Approximate values: calculated results with some random noise added.

The approximate r2SCAN+rVV10 with HSE06 band edges result for the CBO (GaSe relative to Mo₀.₅W₀.₅Se₂) of the 2D heterostructure GaSe/Mo₀.₅W₀.₅Se₂ is about 0.38 eV.
The CBO (MoS₂ relative to SnS₂) that approximate r2SCAN+rVV10 with HSE06 band edges assigns to the 2D heterostructure MoS₂/SnS₂ is 0.97 eV.
Approximate r2SCAN+rVV10 with HSE06 band edges | the 2D heterostructure WSe₂/In2Se3-oct (remark: unreliable, as it has next to no gap) | CBO (WSe₂ relative to In₂Se₃-oct) | 1.58 eV
The table lists the approximate r2SCAN+rVV10 with HSE06 band edges CBO (ZrNCl relative to MoSi₂N₄) for the 2D heterostructure ZrNCl/MoSi₂N₄ as about -0.98 eV.
For MoO3 on MoSi2N4 (remark: unreliable, as it has next to no gap), the CBO (MoO₃ relative to MoSi₂N₄) expected from approximate r2SCAN+rVV10 with HSE06 band edges is about -0.80 eV.
For the CBO (WSe₂ relative to HfNCl) for the 2D heterostructure WSe₂/HfNCl, the approximate r2SCAN+rVV10 with HSE06 band edges value is about 0.82 eV.
In this work, the CBO (In₂Se₃-tet relative to MgPSe₃) for the 2D heterostructure In2Se3-tet/MgPSe₃ at the approximate r2SCAN+rVV10 with HSE06 band edges level is about -0.83 eV.
The CBO (BiOCl relative to GeBi₂Te₄) for the 2D heterostructure BiOCl/GeBi₂Te₄, according to approximate r2SCAN+rVV10 with HSE06 band edges, is -0.3 eV.
With exchange and correlation described by approximate r2SCAN+rVV10 with HSE06 band edges, the CBO (LaOCl relative to ZnPS₃) for LaOCl on ZnPS3 is 1.40 eV.
For a system consisting of the 2D heterostructure PtSeS/PbFI, the approximate r2SCAN+rVV10 with HSE06 band edges CBO (PtSeS relative to PbFI) is 0.0 eV.
Note on BiOCl on GeSe: CBO (BiOCl relative to GeSe) with approximate r2SCAN+rVV10 with HSE06 band edges is -1.6 eV.
Checked the approximate r2SCAN+rVV10 with HSE06 band edges CBO (GaSe relative to BiITe) for the 2D heterostructure GaSe/BiITe and got 1.17 eV.
The short answer is that the approximate r2SCAN+rVV10 with HSE06 band edges CBO (PtSe₂ relative to ZnPS₃) for the 2D heterostructure PtSe₂/ZnPS₃ is -0.45 eV.
The approximate r2SCAN+rVV10 with HSE06 band edges result for the CBO (HfS₂ relative to ZrS₃) of the 2D heterostructure HfS₂/ZrS₃ is 0.00 eV.
